Surrogate-model predictions

Cd(0001) (P6_3/mmc) grown on ZrS(001) (P4/nmm) by ML-r2SCAN+rVV10 -> work of separation 0.6 J/m²
Ir(111) (Fm-3m) grown on Hf3Ge2(100) (P4/mbm) by ML-r2SCAN+rVV10 -> work of separation 4.8 J/m²
YSi2(11-20) (P6/mmm) grown on YF3(101) (Pnma) by ML-r2SCAN+rVV10 (remark: this method failed a lab check: work of separation) -> work of separation 0.6 J/m²
Im-3m Li(110) on Fm-3m BaSe(100) by ML-r2SCAN+rVV10 (remark: this method failed a lab check: work of separation) -> work of separation 0.5 J/m²
I4/mmm Sr4P2O(001) on I-42m Zr3GeO8(001) by ML-r2SCAN+rVV10 -> work of separation 1.2 J/m²
P213 RhSi(110) on P4mm PbTiO3(100) by ML-r2SCAN+rVV10 (remark: this method failed a lab check: work of separation) -> work of separation 1.3 J/m²
Pm(0001) (P6_3/mmc) grown on Zr2InN(0001) (P6_3/mmc) by ML-r2SCAN+rVV10 -> work of separation 2.7 J/m²
Imma Ca3GeO(121) on P-4m2 AlGaAs2(100) [zincblende (110)] by ML-r2SCAN+rVV10 -> work of separation 1.3 J/m²
Ti5Te4(100) (I4/m) grown on K2Te(111) (Fm-3m) by ML-r2SCAN+rVV10 (remark: this method failed a lab check: work of separation) -> work of separation 0.2 J/m²
TiN(100) (Fm-3m) grown on Y2BiO2(001) (I4/mmm) by ML-r2SCAN+rVV10 -> work of separation 1.6 J/m²
LaSb(100) (Fm-3m) grown on GaPO4(10-12) (P3_121) by ML-r2SCAN+rVV10 (remark: this method failed a lab check: work of separation) -> work of separation 1.7 J/m²
P-62m TaN(10-11) on Pm-3m TbMg(110) by ML-r2SCAN+rVV10 -> work of separation 2.7 J/m²
YCu5(0001) (P6/mmm) grown on Tl(0001) (P6_3/mmc) by ML-r2SCAN+rVV10 -> work of separation 1.8 J/m²
P63/mmc AuSn(10-11) on Fm-3m Co2MnSi(110) by ML-r2SCAN+rVV10 -> work of separation 2.4 J/m²
CuAlSe2(110) (I-42d) grown on RbSmO2(10-14) (R-3m) by ML-r2SCAN+rVV10 -> work of separation 0.9 J/m²